Estimates, from a fitted model

ML-estimated indentation hardness [GPa]:
Hf3Pb = 2.9
Cr1.67W1.33 = 6.7
SiSc2Pd4Ir2 = 6.5
EuTe6 = 1.0
YNbTaScDyC5 = 14
NiFeMo = 5.2
Ti0.3V0.7C = 35
Pt0.6Rh0.4 = 0.9
MnAlGe2 = 5.1
Ta0.91Re0.09 = 3.9
HfSi3 (I4/mmm, #139) = 8.0
KSm2CuSe4 = 2.2
BeAlCo = 7.2
Ba2PtTiO6 (I4/m, #87) = 9
Sr14Al19 = 3.4
Re0.13Rh0.87 = 1.9
V5GeO2 = 9
Sr2Cu2SBr2O6 = 3.0
Hf0.2Ti0.8N0.96 = 20
Fe3B2 = 15
K2WS3O = 1.2
Sc5Co4Ge10 = 5.1
Mg2F3 = 4.7
Mn2.15Ir4.85Rh0.15B2 = 6.8